Machine-learning estimates, not calculations

{"formula": "Fm-3m CaO(100)/Pmn21 AgCd2GaS4(100) interface", "xc": "ML-estimated r²SCAN+rVV10", "work of separation (WoS) [J/m2]": 0.71}
{"formula": "Pm-3m TiTc(110) on Im-3m Ta(110)", "xc": "ML-estimated r²SCAN+rVV10", "work of separation (WoS) [J/m2]": 5.02}
{"formula": "P-31m BaSb2O6(10-12)/Fm-3m RbI(100) interface", "xc": "ML-estimated r²SCAN+rVV10", "work of separation (WoS) [J/m2]": 0.54}
{"formula": "Fm-3m HfO2(111)/Pn-3m SiC2N4(111) interface", "xc": "ML-estimated r²SCAN+rVV10", "work of separation (WoS) [J/m2]": 1.29}
{"formula": "P6/mmm LaCu2(0001)/F-43m BP(111)B interface", "xc": "ML-estimated r²SCAN+rVV10", "remark": "this method failed a lab check: work of separation", "work of separation (WoS) [J/m2]": 2.34}
{"formula": "I4/mmm NbGa3(001)/Pm-3n W(100) interface", "xc": "ML-estimated r²SCAN+rVV10", "work of separation (WoS) [J/m2]": 4.66}
{"formula": "Pnma NiSi(001)/R-3c Ga2O3(0001) interface", "xc": "ML-estimated r²SCAN+rVV10", "remark": "this method failed a lab check: work of separation", "work of separation (WoS) [J/m2]": 1.77}
{"formula": "TiAl(101) on LiGaO2(010) (β-NaFeO2 structure)", "xc": "ML-estimated r²SCAN+rVV10", "remark": "this method failed a lab check: a work of adhesion's change between two substrates", "interfacial cleavage energy [J/m2]": 2.32}
{"formula": "F-43m CdTe(110)/I222 Ag2BaSnS4(001) interface", "xc": "ML-estimated r²SCAN+rVV10", "work of separation (WoS) [J/m2]": 0.34}
{"formula": "Fm-3m Pt(111)/Pm-3m YMg(111) interface", "xc": "ML-estimated r²SCAN+rVV10", "work of separation (WoS) [J/m2]": 4.48}
{"formula": "Pb(001)/β-YF3-structured YF3(111)", "xc": "ML-estimated r²SCAN+rVV10", "remark": "this method failed a lab check: a work of adhesion's change between two substrates", "interfacial cleavage energy [J/m2]": 0.31}
{"formula": "P63/mmc Re(0001)/P63/mmc MnSb(10-10) interface", "xc": "ML-estimated r²SCAN+rVV10", "work of separation (WoS) [J/m2]": 2.66}